Surrogate-model predictions for possibly hypothetical materials

cubic ordered In0.125Ga0.875P (F-43m), P self-interstitial; ML-HSE06 (remark: further charges may be stable); trap level Et − Ev (-1/0): 1.24 eV
monoclinic Cu2ZnSiSe2S2 (C2), N atom occupying a S lattice site; ML-HSE06 (remark: further charges may be stable); trap level Et − Ev (-1/0): 0.46 eV
Bi2Ge3O9 (P63/m), Sn on Bi's site; ML-DD-RSH-CAM (remark: further charges may be stable); trap level Et − Ev (-1/0): 3.19 eV
monoclinic Cu2MgSiTe3S (Cm), Nb atom occupying a Te lattice site; ML-r²SCAN+rVV10 with HSE06 band edges (remark: further charges may be stable); trap level Et − Ev (-1/0): 1.02 eV